# Values estimated by a neural network for possibly hypothetical materials (not calculations)

formula, method, remark, electron barrier [eV]
Pt3In deposited on AlN(10-10), ML-r2SCAN with HSE06 band edges, this method failed a lab check, 3.37
PtCoO2 on AlSb(001), ML-r2SCAN with HSE06 band edges, this method failed a lab check, 1.18